These calculated values have been blurred a little, so none is exact

3C-SiC (space group F-43m), O on C's site next to a vacancy of C by approximate hybrid DFT (HSE06) -> binding energy (positive if they attract) (O_C(0) + v_C(0) → O_C–v_C(0)) 2.04 eV
hexagonal gallium mononitride, C_Ga-Al_Ga pair by approximate hybrid DFT (HSE06) (remark: at or just beyond a band edge in HSE06) -> transition level above valence band (+1/0) 2.9 eV